# Machine-learning estimates for real and hypothetical materials (not simulated directly)

When Ca8Mn2N [C2/m] is calculated with ML-r²SCAN, the daylight transmittance of a 10 nm film is 51.0 %.